Estimates for ideal, clean interfaces

With ML-predicted r2SCAN+rVV10, we obtain for Fm-3m CdF2(111) on P-3m1 La2O3(0001) a work of separation per unit area of 1.58 J/m².
With ML-predicted r2SCAN+rVV10, we obtain for PtCoO$_2$ (01-12) on an AlNbO$_4$ (001) substrate (remark: this method failed a lab check: work of separation) a work of separation per unit area of 1.19 J/m².
With ML-predicted r2SCAN+rVV10, we obtain for Nb (110) bonded to CaTiO$_3$ (100) (remark: this method failed a lab check: a work of adhesion's change between two substrates) an interface separation energy of 2.06 J/m².
Calculations on F-43m AlP(110) on I-42d CuAlSe2(110) with ML-predicted r2SCAN+rVV10 yield a work of separation per unit area of 1.73 J/m².
Calculations on PrCd (111) on a Rh (111) substrate with ML-predicted r2SCAN+rVV10 yield a work of separation per unit area of 3.77 J/m².
Calculations on NbSe$_2$ (0001) on a TiNiSn (100) substrate with ML-predicted r2SCAN+rVV10 (remark: this method failed a lab check: work of separation) yield a work of separation per unit area of 1.57 J/m².
Calculations on Ag (001) bonded to corundum-structured In$_2$O$_3$ (11−20) with ML-predicted r2SCAN+rVV10 (remark: this method failed a lab check: a work of adhesion's change between two substrates) yield an interface separation energy of 1.12 J/m².
Calculations on 4H SiC (0001)A on a GaS (0001) substrate with ML-predicted r2SCAN+rVV10 yield a work of separation per unit area of 1.11 J/m².
Calculations on Ta (110) bonded to Li$_2$O (110) with ML-predicted r2SCAN+rVV10 (remark: this method failed a lab check: a work of adhesion's change between two substrates) yield an interface separation energy of 2.05 J/m².
Calculations on Zr$_2$Se (010) on a Ni (111) substrate with ML-predicted r2SCAN+rVV10 yield a work of separation per unit area of 3.76 J/m².
Calculations on CuAlTe$_2$ (110) on a Rh$_2$S$_3$ (001) substrate with ML-predicted r2SCAN+rVV10 yield a work of separation per unit area of 1.2 J/m².
With ML-predicted r2SCAN+rVV10, we obtain for R-3m Ti5Al2C3(0001) on P-6m2 TaN(10-11) a work of separation per unit area of 4.11 J/m².
Calculations on TiN (100) on a Hf$_2$S (10-12) substrate with ML-predicted r2SCAN+rVV10 yield a work of separation per unit area of 2.12 J/m².
Calculations on Re (10-11) on a Zr$_5$Te$_4$ (110) substrate with ML-predicted r2SCAN+rVV10 yield a work of separation per unit area of 2.16 J/m².
With ML-predicted r2SCAN+rVV10, we obtain for HfGe$_2$ (021) on an Ag (111) substrate a work of separation per unit area of 1.8 J/m².
With ML-predicted r2SCAN+rVV10, we obtain for SrWO$_4$ (112) on a NaYS$_2$ (0001) substrate a work of separation per unit area of 0.46 J/m².
Calculations on TiW (110) [bcc (110)] on a TaRu (111) substrate with ML-predicted r2SCAN+rVV10 yield a work of separation per unit area of 4.96 J/m².
Calculations on Co$_2$Si (001) on a BaPbO$_3$ (121) substrate with ML-predicted r2SCAN+rVV10 (remark: this method failed a lab check: work of separation) yield a work of separation per unit area of 3.5 J/m².
Calculations on Pm-3n Cr3Si(110) on C2/m CuAl(11-2) with ML-predicted r2SCAN+rVV10 yield a work of separation per unit area of 4.77 J/m².
Calculations on Pm-3m Ba3SnO(100) on P21/c Ca3WO6(010) with ML-predicted r2SCAN+rVV10 (remark: this method failed a lab check: work of separation) yield a work of separation per unit area of 1.23 J/m².
Calculations on monoclinic MoO$_2$ (100) on a Pa (101) substrate with ML-predicted r2SCAN+rVV10 yield a work of separation per unit area of 4.19 J/m².
Calculations on Fm-3m HfN(100) on F-43m SiGe(110) with ML-predicted r2SCAN+rVV10 (remark: this method failed a lab check: work of separation) yield a work of separation per unit area of 2.37 J/m².
With ML-predicted r2SCAN+rVV10, we obtain for PdSi (101) on an Al (100) substrate a work of separation per unit area of 2.41 J/m².
With ML-predicted r2SCAN+rVV10, we obtain for Pm-3m VTc(111) on R-3m B(10-11) (remark: this method failed a lab check: work of separation) a work of separation per unit area of 4.45 J/m².